Rough figures, taken from calculations and perturbed at random.

As for N on O's site next to a vacancy of La in hexagonal La2O3 (P-3m1), the metastable transition level below conduction band (+3/+2) with approximate HSE06 comes out at about 3.62 eV.
The approximate r2SCAN+rVV10 value of the unrelaxed work of separation for the monolayer WSe2/TaN(100) interface is 0.45 J/m².
The approximate r2SCAN functional places the segregation energy at the deepest site for Se in hcp Co at 600 K at -0.32 eV.
Result for a MoB/Ge(001) Schottky contact (remark: this method failed its lab check), approximate r2SCAN with HSE06 band edges level, electron barrier: about 0.0 eV.
The approximate r2SCAN result for the free energy of segregation to grain boundaries of Ga-doped Co at 750 K is about -0.18 eV.
The electron barrier obtained with approximate r2SCAN with HSE06 band edges for a LaTe/diamond(111) Schottky contact (remark: this method failed its lab check) is about 3.90 eV.
According to approximate HSE06, the binding energy (positive if they attract) (F_O(+1) + Mg_Zn(0) → F_O–Mg_Zn(+1)) for F on O's site next to Mg on Zn's site in wurtzite ZnO (P63mc) equals about 0.23 eV.
Note that the approximate r2SCAN segregation energy (from the interior of In0.5Ga0.5As) for substitutional Te on the As site at the In0.5Al0.5As/In0.5Ga0.5As(001) interface (2D concentration of 1.44×10¹⁴ atoms per cm²) is 0.07 eV.
We report the approximate dielectric-dependent hybrid + spin-orbit coupling electron barrier from the first layer into the second for a PbTiO3/KTa0.5Nb0.5O3 heterostructure, (001) orientation, at the in-plane lattice constant of PbTiO3 (remark: this method failed a lab check: barrier for electrons) as -0.2 eV.
